Estimates for ideal, clean interfaces

compound & functional & remark & work of interfacial separation [J/m^2] \\
\hline
Fm-3m Ir (100)/P6/mmm NbB$_2$ (10-11) & estimated r2SCAN+rVV10 & - & 4.74 \\
Pm-3m Ca$_3$SnO (100)/I4/mmm Ca$_4$Bi$_2$O (001) & estimated r2SCAN+rVV10 & - & 0.85 \\
Cmce Ga(111) on R-3c GaF3(10-14) & estimated r2SCAN+rVV10 & this method failed a lab check: work of separation & 0.69 \\
Fd-3m Ti$_2$C (100)/I-42d MgSiAs$_2$ (101) & estimated r2SCAN+rVV10 & this method failed a lab check: work of separation & 2.25 \\
Pm-3m YbIn (111)/P-3c1 Mg$_4$Nb$_2$O$_9$ (0001) & estimated r2SCAN+rVV10 & this method failed a lab check: work of separation & 1.84 \\
R-3m Cs$_2$O (0001)/P-3m1 SrMg$_2$N$_2$ (10-11) & estimated r2SCAN+rVV10 & - & 0.22 \\
I4/mcm CoSn$_2$ (101)/Pn-3m Cu$_2$O (110) & estimated r2SCAN+rVV10 & this method failed a lab check: work of separation & 1.49 \\
Pnnm CuSe$_2$ (101)/P-3m1 MgCl$_2$ (0001) & estimated r2SCAN+rVV10 & this method failed a lab check: work of separation & 0.17 \\